Surrogate-model predictions

crystal	functional	remark	result
Na(110) bonded to rutile-structured GeO$_2$(100)	estimated r2SCAN+rVV10	this method failed a lab check: a work of adhesion's change between two substrates	interfacial cleavage energy 1.43 J/m^2
P63/mmc Ti2InN(0001) on P63/mmc Co(10-10)	estimated r2SCAN+rVV10	-	work of separation (WoS) 5.03 J/m^2
CoAl$_2$O$_4$(110)/Sb$_2$Se$_3$(100) interface	estimated r2SCAN+rVV10	-	work of separation (WoS) 0.8 J/m^2
MgBr$_2$(0001)/hexagonal Si$_3$N$_4$(0001) interface	estimated r2SCAN+rVV10	-	work of separation (WoS) 0.28 J/m^2
P63/mmc Ta2GaC(0001) on P63/m LaBr3(10-10)	estimated r2SCAN+rVV10	this method failed a lab check: work of separation	work of separation (WoS) 0.73 J/m^2
Ta$_6$S(001)/ferroelectric orthorhombic HfO$_2$(110) interface	estimated r2SCAN+rVV10	this method failed a lab check: work of separation	work of separation (WoS) 2.65 J/m^2
AlAs(110)/LaCuOS(001) interface	estimated r2SCAN+rVV10	-	work of separation (WoS) 1.3 J/m^2
ZrSiSe(001)/ThTe(110) interface	estimated r2SCAN+rVV10	-	work of separation (WoS) 1.06 J/m^2
Hf$_2$S(0001)/tetragonal MoO$_2$(101) interface	estimated r2SCAN+rVV10	-	work of separation (WoS) 4.24 J/m^2
Ti(0001) bonded to Mo$_2$C(111)	estimated r2SCAN+rVV10	this method has passed no lab check, and failed one on pairs that react	interfacial cleavage energy 4.9 J/m^2
TiGe$_2$(111)/BaNb$_2$O$_6$(001) interface	estimated r2SCAN+rVV10	this method failed a lab check: work of separation	work of separation (WoS) 0.68 J/m^2
InSbS$_3$(001)/InPS$_4$(100) interface	estimated r2SCAN+rVV10	-	work of separation (WoS) 0.19 J/m^2
BaS(100)/SrZn$_2$P$_2$(10$\bar{1}$1) interface	estimated r2SCAN+rVV10	-	work of separation (WoS) 0.47 J/m^2
CuAu(101) bonded to Nb-terminated Nb$_2$AlC(0001)	estimated r2SCAN+rVV10	this method has passed no lab check, and failed one on pairs that react	interfacial cleavage energy 4.01 J/m^2
P42/mnm MgF2(101) on Fm-3m Li3Sb(100)	estimated r2SCAN+rVV10	-	work of separation (WoS) 0.72 J/m^2
Fm-3m TaC(100) on P42/mnm MgSb2O6(001)	estimated r2SCAN+rVV10	this method failed a lab check: work of separation	work of separation (WoS) 2.84 J/m^2
Ca(111) bonded to Nb$_2$C(0001)	estimated r2SCAN+rVV10	this method has passed no lab check, and failed one on pairs that react	interfacial cleavage energy 2.25 J/m^2
Bi$_2$TeO$_6$(010)/Sr$_4$As$_2$O(001) interface	estimated r2SCAN+rVV10	-	work of separation (WoS) 1.44 J/m^2
YB$_2$(10$\bar{1}$1)/V(100) interface	estimated r2SCAN+rVV10	-	work of separation (WoS) 3.8 J/m^2
orthorhombic SrZrO$_3$(001)/NiFe$_2$O$_4$(100) [spinel (110)] interface	estimated r2SCAN+rVV10	-	work of separation (WoS) 3.02 J/m^2
Os(0001) bonded to β-silicon nitride-structured Si$_3$N$_4$(0001)	estimated r2SCAN+rVV10	this method failed its lab check	interfacial cleavage energy 2.86 J/m^2
SiTe$_2$(10$\bar{1}$0)/MoSe$_2$(0001) interface	estimated r2SCAN+rVV10	this method failed a lab check: work of separation	work of separation (WoS) 0.22 J/m^2
Nb$_3$Sn(110)/Nb(110) interface	estimated r2SCAN+rVV10	-	work of separation (WoS) 4.32 J/m^2
CoSi$_2$(110)/AlP(100) interface	estimated r2SCAN+rVV10	this method failed a lab check: work of separation	work of separation (WoS) 2.2 J/m^2
Sr$_2$GeSe$_4$(100)/CsBr(110) interface	estimated r2SCAN+rVV10	-	work of separation (WoS) 0.41 J/m^2
NiSi$_2$(111)/Sn(101) interface	estimated r2SCAN+rVV10	-	work of separation (WoS) 1.44 J/m^2
AlInN$_2$(010) [wurtzite (10-10)]/BP(111)B interface	estimated r2SCAN+rVV10	-	work of separation (WoS) 2.93 J/m^2
ScAl$_3$(110)/BaAgSb(10$\bar{1}$0) interface	estimated r2SCAN+rVV10	this method failed a lab check: work of separation	work of separation (WoS) 1.1 J/m^2
I4/mmm NbGa3(001) on I41/amd Sn(110)	estimated r2SCAN+rVV10	-	work of separation (WoS) 1.87 J/m^2
Au(110)/Cs$_2$TeCl$_6$(110) interface	estimated r2SCAN+rVV10	this method failed a lab check: work of separation	work of separation (WoS) 0.39 J/m^2
P63/mcm Sc5Ge3(10-10) on F-43m ErAuSn(110)	estimated r2SCAN+rVV10	this method failed a lab check: work of separation	work of separation (WoS) 2.51 J/m^2
FeP$_2$(010)/Ca$_3$V$_2$O$_8$(100) interface	estimated r2SCAN+rVV10	-	work of separation (WoS) 0.64 J/m^2